Predictions of a model fitted to DFT for materials that may not exist.

ML-r2SCAN+rVV10 with HSE06 band edges run on MgCd4Te5 [R3m, No. 160], F at the Te position, in the growth environment that most promotes this defect (remark: further charges may be stable) finished: midgap formation energy = 1.84 eV